Surrogate-model predictions

[ML-estimated HSE06] 4H-silicon carbide, titanium–chlorine complex (Ti_Si–Cl_i) (remark: shallow levels aren't counted): ε(-/0) − Ev = 2.5 eV
[ML-HSE06] o-hafnium oxide [Pca21, no. 29], yttrium–vacancy complex (Y_Hf–V_Hf) (remark: shallow levels aren't counted): ε(5-/3-) − Ev = 2.18 eV
[ML-HSE06] gallium nitride [P63mc, no. 186], zirconium hopping between interstitial positions, wurtzite, neutral: migration barrier = 1.71 eV